Surrogate-model predictions

| compound | symmetry | case | functional | remark | transition level above valence band (+3/+2) [eV] |
|---|---|---|---|---|---|
| monoclinic HfO2 | P21/c | nearest-neighbour pair of the Ta-on-Hf substitution and one Cu atom in an interstitial position | estimated HSE06 | shallow levels aren't counted | 2.09 |